Machine-learning estimates, not calculations

Crystal	Symmetry	System	Functional	Result
C	Fd-3m	nearest-neighbor pair of O in place of one C atom and N substituting for C	estimated HSE06	pair binding energy at total charge -1 4.43 eV
zinc-blende ZnSe	-	Ag on Zn's site next to interstitial Ni	surrogate HSE06	defect-pair binding energy for Ag_Zn(-1) + Ni_i(+1) → Ag_Zn–Ni_i(0) 0.68 eV